Estimates for ideal, clean interfaces

We ran ML-estimated r2SCAN+rVV10 on Na(110) deposited on MoN(10−10) (remark: this method has passed no lab check, and failed one on pairs that react) and found that its ideal work of separation is 1.4 J/m2.
We ran ML-estimated r2SCAN+rVV10 on Co(0001) on SrMoO4(001) (scheelite structure) (remark: this method failed a lab check: a work of adhesion's change between two substrates) and found that its ideal work of separation is 1 J/m2.
We ran ML-estimated r2SCAN+rVV10 on Hf2Si(001) [I4/mcm] covered by HoTe(100) [Fm-3m] and found that its ideal work of separation is 2.1 J/m2.
When V2O5(001) [P2_1/m] covered by Cd(0001) [P6_3/mmc] is calculated with ML-estimated r2SCAN+rVV10 (remark: this method failed a lab check: work of separation), the ideal work of separation is 0.9 J/m2.
When Fe4N(100) [Pm-3m] covered by Ta2AlC(0001) [P6_3/mmc] is calculated with ML-estimated r2SCAN+rVV10, the ideal work of separation is 5.4 J/m2.
When NbO(100) [Pm-3m] covered by LaSn3(100) [Pm-3m] is calculated with ML-estimated r2SCAN+rVV10, the ideal work of separation is 2.6 J/m2.
We ran ML-estimated r2SCAN+rVV10 on NdBO3(100) [Pnma] covered by ThN(100) [Fm-3m] (remark: this method failed a lab check: work of separation) and found that its ideal work of separation is 1.7 J/m2.
When TaRu(101) [P4/mmm] covered by DyH2(111) [Fm-3m] is calculated with ML-estimated r2SCAN+rVV10, the ideal work of separation is 2.7 J/m2.
We ran ML-estimated r2SCAN+rVV10 on Ag3Sn(001) [Pmmn] covered by Nb3B4(001) [Immm] and found that its ideal work of separation is 3.1 J/m2.
When RbTmO2(0001) [R-3m] covered by Rb2PtCl6(111) [Fm-3m] is calculated with ML-estimated r2SCAN+rVV10, the ideal work of separation is 0.5 J/m2.
When I41/amd BaCu2O2(001) on Pnma CaSnO3(010) is calculated with ML-estimated r2SCAN+rVV10, the ideal work of separation is 2.6 J/m2.
When Pnma Pt2Ge3(100) on P-3m1 Li2CeP2(0001) is calculated with ML-estimated r2SCAN+rVV10 (remark: this method failed a lab check: work of separation), the ideal work of separation is 1.6 J/m2.